Estimates, from a fitted model

- Mn2.97Ni0.03Ge: ML-estimated lattice thermal conductivity ~ 5.4 W/mK
- AgAlSeS: ML-estimated lattice thermal conductivity ~ 0.68 W/mK
- Cd2MgSn (space group Fm-3m): ML-estimated lattice thermal conductivity ~ 1.5 W/mK
- CuInNi2: ML-estimated lattice thermal conductivity ~ 25 W/mK